Approximate values from a learned model for possibly hypothetical materials (not simulated directly)

ML-r²SCAN run on NbFe2Au7 (space group No. 12) finished: shear modulus = 34 GPa
ML-r2SCAN+rVV10 run on bilayer NbI2 (remark: this method failed a lab check) finished: work of separation = 0.24 J/m²